ML estimates for known or invented materials (not calculations).

Zr2Rh5Ga (Pbam), (111) surface by ML-r2SCAN meta-GGA -> E<sub>surf</sub> 2.32 J/m2
Al<sub>4</sub>Mg<sub>2</sub>Te<sub>7</sub>Se (P1), (100) slab by ML-r2SCAN meta-GGA -> E<sub>surf</sub> 0.43 J/m2
SnFeRb<sub>2</sub>Te<sub>4</sub> (I-42m), (110) slab by ML-r2SCAN meta-GGA -> E<sub>surf</sub> 0.21 J/m2
Cu<sub>3</sub>Y<sub>3</sub>Sb<sub>4</sub> (I-43d), (110) slab by ML-r²SCAN+rVV10 -> E<sub>surf</sub> 1.33 J/m2
LaCoAl (Fd-3m), (100) surface by ML-r2SCAN meta-GGA -> E<sub>surf</sub> 0.93 J/m2
CuGeO2 (P42/mmc), (201) surface by ML-r²SCAN+U -> E<sub>surf</sub> 0.45 J/m2
RhMgF<sub>5</sub> (C2/c), (001) slab by ML-r2SCAN meta-GGA -> E<sub>surf</sub> 0.70 J/m2
Na5NpS5 (C2/m), (001) surface by ML-r²SCAN+D4 -> E<sub>surf</sub> 0.36 J/m2
Ba3Fe(CO3)F7 (Cmcm), (201) surface by ML-r²SCAN+rVV10 -> E<sub>surf</sub> 0.59 J/m2
Ga<sub>2</sub>Pd<sub>3</sub>Mg (P4/mmm), (111) slab by ML-r2SCAN meta-GGA -> E<sub>surf</sub> 1.19 J/m2
TaPd<sub>6</sub>Ir<sub>2</sub>Si<sub>3</sub> (P-4m2), (114) slab by ML-r2SCAN meta-GGA -> E<sub>surf</sub> 1.79 J/m2
Rb3AsTeSeS2 (Pnma), (001) surface by ML-r2SCAN meta-GGA -> E<sub>surf</sub> 0.17 J/m2
Sc<sub>2</sub>HfSiO<sub>12</sub>As<sub>2</sub> (Imma), (010) slab by ML-r2SCAN meta-GGA -> E<sub>surf</sub> 0.86 J/m2
In<sub>3</sub>AgY<sub>8</sub> (P6<sub>3</sub>mc), (0001) slab by ML-r2SCAN meta-GGA -> E<sub>surf</sub> 1.12 J/m2
(100) Rb2MoSe4 surface (Pnma, #62) by ML-r²SCAN+rVV10 -> E<sub>surf</sub> 0.25 J/m2
Ta4Au2C3 (P-3m1), (10-10) surface by ML-r2SCAN meta-GGA -> E<sub>surf</sub> 2.19 J/m2